Machine-learning estimates for possibly hypothetical materials (not first-principles results)

1. ordered Mg0.5Cd0.5Se (#122): ML-r2SCAN+rVV10 hole DOS effective mass 2.23 mₑ
2. Al2ZnMnO6 (#14): ML-r2SCAN+U hole DOS effective mass 4.7 mₑ
3. C16H8Cl2N6NiO4 (#2): ML-r2SCAN+rVV10 hole DOS effective mass 5.5 mₑ
4. Li4CrF6 (#12): ML-r2SCAN+U hole DOS effective mass 18.6 mₑ